Estimated by a model fitted to DFT

tetragonal CoGa$_3$(100)/cubic YSe(100) interface; ML-estimated r2SCAN+rVV10; interfacial work of separation 1.55 J/m2
I4/mmm ZrH2(101) on Pm-3m Ti3InN(100); ML-estimated r2SCAN+rVV10; interfacial work of separation 2.83 J/m2
Fm-3m Ir2P(111) on I41/amd Mo2N(101); ML-estimated r2SCAN+rVV10; interfacial work of separation 4.97 J/m2
brownmillerite Ca$_2$Al$_2$O$_5$(010)/tetragonal PtS(101) interface; ML-estimated r2SCAN+rVV10; interfacial work of separation 1.36 J/m2
hexagonal MoP(0001)/hexagonal LaCu$_2$(10$\bar{1}$1) interface; ML-estimated r2SCAN+rVV10; interfacial work of separation 3.28 J/m2
NaCl-type NaI(100)/hexagonal MgTe(10$\bar{1}$0) interface; ML-estimated r2SCAN+rVV10; interfacial work of separation 0.25 J/m2
hexagonal Co(0001)/monoclinic TaAs$_2$(20$\bar{1}$) interface; ML-estimated r2SCAN+rVV10; interfacial work of separation 2.98 J/m2
orthorhombic FeAl$_6$(001)/hexagonal Mg(0001) interface; ML-estimated r2SCAN+rVV10; interfacial work of separation 1.52 J/m2
Cmcm NbB(111) on F-43m CdSe(110); ML-estimated r2SCAN+rVV10 (remark: this method failed a lab check: work of separation); interfacial work of separation 1.48 J/m2
Al(001)/LaPO$_4$(001); ML-estimated r2SCAN+rVV10 (remark: this method failed a lab check: a work of adhesion's change between two substrates); interfacial work of separation 0.68 J/m2
I41/amd NbBO4(100) on P63mc GaN(10-10); ML-estimated r2SCAN+rVV10; interfacial work of separation 0.93 J/m2
P63/mmc Ti3Al(0001) on R-3m Bi4Se3(0001); ML-estimated r2SCAN+rVV10; interfacial work of separation 2.55 J/m2
Cmcm ZrGe2(001) on I41/amd WB(001); ML-estimated r2SCAN+rVV10; interfacial work of separation 2.79 J/m2
Rh(111)/Ta-terminated ε-TaN-structured TaN(0001); ML-estimated r2SCAN+rVV10 (remark: this method has passed no lab check, and failed one on pairs that react); interfacial work of separation 6.81 J/m2
tetragonal Cu$_2$ZnGeSe$_4$(001)/orthorhombic Sr$_2$Sn(001) interface; ML-estimated r2SCAN+rVV10; interfacial work of separation 1.22 J/m2
hexagonal WN(10$\bar{1}$0)/hexagonal PtSn(10$\bar{1}$1) interface; ML-estimated r2SCAN+rVV10; interfacial work of separation 1.38 J/m2
Pm-3m CsBr(110) on Pbcn Rh2O3(001); ML-estimated r2SCAN+rVV10; interfacial work of separation 0.86 J/m2
cubic NbO(100)/β-TeO$_3$(10$\bar{1}$1) interface; ML-estimated r2SCAN+rVV10 (remark: this method failed a lab check: work of separation); interfacial work of separation 5.76 J/m2
cubic FeCo(110)/orthorhombic perovskite NaMgF$_3$(010) interface; ML-estimated r2SCAN+rVV10 (remark: this method failed a lab check: work of separation); interfacial work of separation 0.71 J/m2
trigonal Ti$_3$O(10$\bar{1}$0)/orthorhombic FeB(001) interface; ML-estimated r2SCAN+rVV10; interfacial work of separation 3.47 J/m2
Pnma LaRhO3(100) on Pnma NdScO3(100); ML-estimated r2SCAN+rVV10; interfacial work of separation 3.17 J/m2
cubic LiCl(100)/orthorhombic SiS$_2$(010) interface; ML-estimated r2SCAN+rVV10; interfacial work of separation 0.16 J/m2
Ba(110)/B-terminated TiB$_2$(0001); ML-estimated r2SCAN+rVV10 (remark: this method has passed no lab check, and failed one on pairs that react); interfacial work of separation 3.19 J/m2
Ir(001)/Sr-terminated SrHfO$_3$(010); ML-estimated r2SCAN+rVV10 (remark: this method failed a lab check: a work of adhesion's change between two substrates); interfacial work of separation 1.32 J/m2